Approximate values from a learned model (not calculations)

When amorphous 43MgO–37SnO$_{2}$–20GeO$_{2}$ (mol%) is calculated with ML-r²SCAN with HSE06's shift (remark: a learned potential made the glass; this method failed a lab check), the optical constant n at 633 nm is 1.882.